A fitted model's guesses for known or invented materials (not first-principles results).

Q: What does ML-r²SCAN+rVV10 with HSE06 band edges give for the Ir (111)/MgGa2O4 (001) interface?
A: The electron barrier is 2.08 eV.

Task: estimate the ML-r²SCAN+rVV10 with HSE06 band edges result for Au(111) on La2SiO5(−101) (X1 oxyorthosilicate structure).
Answer: electron barrier 3.69 eV

Task: estimate the ML model of a learned potential result for amorphous Se-Ge-Ga (9 at.% Ge and 7 at.% Ga, balance Se).
Answer: density 4.13 g/cm³

Q: What does ML-r²SCAN+rVV10 with HSE06 band edges give for I4/mmm Mn2Au(001) on C2/c LaNbO4(010) (remark: this method failed a lab check)?
A: The electron barrier is 0.68 eV.

Task: estimate the ML-r²SCAN+rVV10 with HSE06 band edges result for a film of orthorhombic Cu2GeTe3 (010) on orthorhombic MgTe2O5 (001) (remark: this method failed a lab check).
Answer: electron barrier 2.14 eV

Task: estimate the ML-r2SCAN meta-GGA result for the point defect V(N)^{×} in ZnSc2GeN4 (space group No. 7) (N-rich).
Answer: formation energy 3.06 eV

Task: estimate the ML-r²SCAN with HSE06 band edges result for P on Si's site in Mg3Al2Si3O12 (space group Ia-3d) (in the growth that favours it most) (remark: further charges may be stable).
Answer: formation energy with Fermi level in mid gap 0.11 eV

Task: estimate the ML-r2SCAN meta-GGA result for Ca2Y4SiGe3S16 (space group No. 2) (remark: without LO-TO splitting).
Answer: highest zone-center phonon 508 cm⁻¹

Q: What does ML-HSE06 hybrid DFT give for Ta6Si2O11 (space group R-3m)?
A: The estimated band gap is 1.08 eV.

Task: estimate the ML-r2SCAN meta-GGA result for ThMg35B72 (space group No. 38).
Answer: estimated band gap 0.00 eV

Q: What does ML-r²SCAN+rVV10 give for As/Fe site exchange in arsenopyrite (FeAsS) (charge: 0)?
A: The energy to exchange two nearby atoms is 4.44 eV.

Q: What does ML-r2SCAN meta-GGA give for CaMnRhSi2 (space group No. 119)?
A: The plasma frequency is 3.30 eV.